ML estimates for known or invented materials (not calculations):

crystal & space group & case & method & result \\
\hline
calcium gallium oxide CaGa₄O₇ & C2/c & (111̄) surface plane & ML-r²SCAN & ionization potential 6.39 eV \\
sodium thorium sulfide NaTh₃S₆ & Cmc2₁ & - & ML-r²SCAN & estimated band gap 0.33 eV \\